Estimates, from a fitted model

For each compound: ML-estimated ΔH_f [eV/atom]; ML-estimated volume per atom [Å³]
SrSc2O4, -3.73, 12.64
KAgZnO2, -1.19, 17.04
NbAl0.56Cu1.44, -0.22, 14.25
Ir3Sn2S2, -0.41, 17.59
LiAlF4, -3.72, 10.34
Ba5Sb3, -1.16, 42.1
ErSc3I3Cl9, -2.18, 30.5
Na4Re2O9, -1.91, 13.47
Ag3HoSe2, -0.80, 21.8
Sm0.99Pr0.01CoO2.982, -2.61, 10.61
CuHg2Te2SeO11, -0.93, 14.02
Co7C3, 0.09, 9.25
K2SrO2, -2.02, 19.94
PtFe2, -0.15, 13.63
Bi3Ir, -0.13, 27.7
CdCl, -0.98, 25.8
NI3, 0.35, 36.8
Na5Fe3H14, -0.19, 9.78
Ce3GdBr12, -2.25, 31.0
NaSF5, -2.08, 14.86
LiHgP, -0.39, 18.44
Nd2ZnMnO6, -2.89, 11.59
Br4CuK2, -1.39, 31.6
K2RbTbTc2Se10, -0.93, 28.8